# ML estimates for known or invented materials

ML-r2SCAN+rVV10 predicts that tetragonal InGaAs2(100) [zincblende (110)]/rhombohedral SnTe(11-20) (remark: this method failed a lab check) has an ideal work of separation of 0.67 J m-2.
ML-r2SCAN+rVV10 predicts that cubic ScN(100)/orthorhombic Ca3Ti2O7(110), fit 2 (remark: this method failed a lab check) has an ideal work of separation of 1.04 J m-2.
ML-HSE06, on the structure from r2SCANh gives VTiZrO6 (P-31c, no. 163) an optical dielectric constant ε_∞ calculated with HSE06 of 5.69.
ML-r2SCAN+rVV10 predicts that monoclinic CuAl(001)/rhombohedral RbSmSe2(11-20) (remark: this method failed a lab check) has an ideal work of separation of 1.04 J m-2.